{"compound": "Ac2HfO5", "space_group": "Pnma", "method": "ML-r2SCANh", "remark": "without LO-TO splitting", "highest phonon wavenumber at q = 0 (without LO–TO splitting) [cm^-1]": 742}
{"compound": "Mg8Al21InSi8N38", "space_group": "Cc", "method": "ML-r2SCAN meta-GGA", "remark": "without LO-TO splitting", "highest phonon wavenumber at q = 0 (without LO–TO splitting) [cm^-1]": 924}
{"compound": "Zn3Na2S4", "space_group": "Ibam", "method": "ML-r2SCAN meta-GGA", "remark": "without LO-TO splitting", "highest phonon wavenumber at q = 0 (without LO–TO splitting) [cm^-1]": 354}
{"compound": "LuCsO2", "space_group": "R-3m", "method": "ML-HSE06 hybrid DFT", "remark": "without LO-TO splitting", "highest phonon wavenumber at q = 0 (without LO–TO splitting) [cm^-1]": 493}